Machine-learning estimates, not calculations

According to ML-r2SCAN+rVV10, I41/amd Mo2N(001) on P4/mmm TaRu(101) has a work of separation of 4.56 J/m2.
According to ML-r2SCAN+rVV10, Bi3Se4 (0001) grown on Bi2O2S (110) (remark: this method failed a lab check: work of separation) has a work of separation of 0.24 J/m2.
At the ML-r2SCAN+rVV10 level, cubic ZrO2 (110) grown on SrZn2P2 (0001) shows a work of separation of 1.24 J/m2.
According to ML-r2SCAN+rVV10, ZrIr3 (111) grown on Ni2B (110) has a work of separation of 4.43 J/m2.
At the ML-r2SCAN+rVV10 level, Th (111) grown on BaCO3 (001) (remark: this method failed a lab check: work of separation) shows a work of separation of 0.78 J/m2.
At the ML-r2SCAN+rVV10 level, Fm-3m Ag(111) on P-6m2 WC(11-20) shows a work of separation of 2.59 J/m2.
At the ML-r2SCAN+rVV10 level, Rh (001) in contact with Si-terminated V3Si (111) (remark: this method has passed no lab check, and failed one on pairs that react) shows a work of separation of 5.69 J/m2.
At the ML-r2SCAN+rVV10 level, SrBi2O4 (100) grown on HfSiO4 (100) shows a work of separation of 0.48 J/m2.
According to ML-r2SCAN+rVV10, CuAu (101) grown on YPd3 (100) has a work of separation of 2.89 J/m2.
At the ML-r2SCAN+rVV10 level, Sr (0001) grown on TiSi2 (001) [Fddd] shows a work of separation of 1.7 J/m2.
At the ML-r2SCAN+rVV10 level, Fm-3m ThN(100) on Pm-3n Nb3Sn(110) shows a work of separation of 2.85 J/m2.
According to ML-r2SCAN+rVV10, HfMo2 (100) grown on Hf2Si (101) has a work of separation of 4.35 J/m2.